Machine-learning estimates, not calculations

Formula, Symmetry, Case, Method, Remark, Result
monoclinic HfO2, P21/c, Sn on Hf's site next to interstitial N, surrogate HSE06, shallow levels aren't counted, -1/-3 ionization level above the VBM 3.67 eV
β-Ga2O3, -, first-neighbour pair formed by an interstitial N atom and one Mo atom in place of a host Ga atom, ML-predicted HSE06, shallow levels aren't counted, transition level above valence band (+1/0) 2.65 eV
sapphire (Al2O3), -, one Cu atom in an interstitial position as a nearest neighbour of one Cu atom in an interstitial position, estimated HSE06, shallow levels aren't counted, transition level above valence band (+3/+2) 2.41 eV
alpha-quartz SiO2, P3221, complex of aluminum substituting for silicon and nitrogen substituting for oxygen, ML-predicted HSE06, shallow levels aren't counted, (+1/0) level measured from the valence band maximum 1.7 eV
wurtzite ZnO, -, Li on Zn's site next to Si on O's site, estimated HSE06, shallow levels aren't counted, location of ε(+4/+3) above the valence band edge 0.65 eV
2H-AlN, -, Te on N's site next to interstitial Fe, surrogate HSE06, shallow levels aren't counted, ε(0/-1) above the valence band maximum 5.47 eV
m-ZrO2, -, vacancy left by a missing O atom with interstitial Na as its nearest neighbour, ML-predicted HSE06, shallow levels aren't counted, thermodynamic 0/-1 level above the valence band 5.02 eV
HfZrO4, Pc, "nearest-neighbor pair of substitutional Mn on the Hf sublattice and Cu at a Zr site, an ordered alloy", ML-predicted HSE06, shallow levels aren't counted, E(-4/-5) − E_VBM 3.55 eV
bixbyite Y2O3, -, C_i interstitial beside As in place of one O atom, ML-estimated HSE06, shallow levels aren't counted, +3/+1 ionization level above the VBM 2.69 eV
"SiGe, ordered as zinc blende (the real alloy is random)", -, palladium at a silicon site paired with a hydrogen interstitial, ML-estimated HSE06, shallow levels aren't counted, energy of the 0/-1 transition above the valence band top 0.6 eV
zircon (ZrSiO4), -, substitutional Sr on the Si sublattice beside O in place of one Si atom, ML-predicted HSE06, shallow levels aren't counted, +1/0 ionization level above the VBM 1.63 eV
β-Si3N4, -, nearest-neighbour configuration of C on the N sublattice and the Fe_Si substitutional defect, ML-HSE06, shallow levels aren't counted, energy of the -1/-2 transition above the valence band top 3.5 eV
CuAu-I ordered InGaAs2, P-4m2, "La atom occupying an In site beside Cd replacing a Ga atom, an ordered alloy", estimated HSE06, shallow levels aren't counted, thermodynamic 0/-1 level above the valence band 0.1 eV
bixbyite In2O3, Ia-3, La occupying one In site paired with the C_In substitutional defect at nearest-neighbour distance, estimated HSE06, shallow levels aren't counted, "+2/+1 level, VBM-referenced 0.54 eV"
C, Fd-3m, single Ag atom replacing C and Pt substituting for C on neighbouring sites, ML-HSE06, shallow levels aren't counted, transition level above valence band (0/-1) 2.12 eV
orthorhombic Si2N2O, -, complex of N on the O sublattice and the Se_O substitutional defect at nearest-neighbour separation, ML-predicted HSE06, shallow levels aren't counted, "+2/+1 level, VBM-referenced 0.48 eV"
4H-SiC, -, Pd on the Si site beside substitutional Al on the Si sublattice, ML-HSE06, shallow levels aren't counted, energy of the -2/-3 transition above the valence band top 2.81 eV
cubic ZnTe, -, F on Te's site next to Re on Zn's site, ML-HSE06, shallow levels aren't counted, ε(-1/-2) − E_V 2.04 eV
wurtzite BeO, -, Cl on O's site next to K on Be's site, ML-HSE06, shallow levels aren't counted, transition level above valence band (+2/+1) 0.92 eV
wurtzite GaN, -, nearest-neighbour pair of interstitial O and As on the N sublattice, estimated HSE06, shallow levels aren't counted, E(+2/+1) − E_VBM 0.79 eV
h-BN, P63/mmc, first-neighbour pair formed by the Cu_i defect and a single Hf atom replacing B, ML-HSE06, shallow levels aren't counted, thermodynamic charge transition level (+1/0) from the valence band 3.07 eV
zinc-blende InP, F-43m, Li atom occupying an In site beside Ba in place of one In atom, ML-HSE06, shallow levels aren't counted, transition level above valence band (-2/-3) 1.11 eV
diamond cubic Si, Fd-3m, complex of Ag on the Si sublattice and O at an interstitial site at nearest-neighbour separation, ML-predicted HSE06, shallow levels aren't counted, transition level above valence band (0/-1) 0.79 eV
rutile GeO2, P42/mnm, C_Ge-Zr_Ge complex, ML-estimated HSE06, shallow levels aren't counted, transition level above valence band (+1/0) 0.4 eV